Surrogate-model predictions

| compound | system | theory | defect-pair binding energy for C_P(-1) + P_i(+1) → C_P–P_i(0) [eV] |
|---|---|---|---|
| zinc-blende InP | P interstitial paired with one C atom in place of a host P atom at nearest-neighbour distance | ML-HSE06 | 1.12 |